Machine-learning estimates, not calculations

According to ML-estimated r2SCAN+rVV10, RuB2(110) deposited on cubic ZrO2(111) (remark: this method failed a lab check: work of separation) has a W_sep of 1.3 J m⁻².
At the ML-estimated r2SCAN+rVV10 level, Ba3P2O8(01-15) deposited on cubic ZnS(100) shows a W_sep of 0.78 J m⁻².
According to ML-estimated r2SCAN+rVV10, YCo5(10-10) deposited on LiCoO2(0001) (remark: this method failed a lab check: work of separation) has a W_sep of 1.55 J m⁻².
At the ML-estimated r2SCAN+rVV10 level, BaAg2(011) deposited on FeNi3(100) shows a W_sep of 2.14 J m⁻².
According to ML-estimated r2SCAN+rVV10, Ni3C(11-23) deposited on La2BiO2(103) has a W_sep of 1.97 J m⁻².
According to ML-estimated r2SCAN+rVV10, NiSb(10-10) deposited on SnS(100) (remark: this method failed a lab check: work of separation) has a W_sep of 0.41 J m⁻².
At the ML-estimated r2SCAN+rVV10 level, I4/mmm TiAl3(112) on I41md TaP(001) shows a W_sep of 4.4 J m⁻².
At the ML-estimated r2SCAN+rVV10 level, CaNb2O4(010) deposited on K2S(111) shows a W_sep of 1.02 J m⁻².